Estimated by a model fitted to DFT

ML-r2SCAN+rVV10 run on Ti2N(111) covered by Ag(001) (remark: this method has passed no lab check, and failed one on pairs that react) finished: work of separation = 2.27 J/m²
ML-r2SCAN+rVV10 run on Zr2InN(0001) [P6_3/mmc] deposited on Nb6C5(021) [C2/m] finished: work of separation = 3.75 J/m²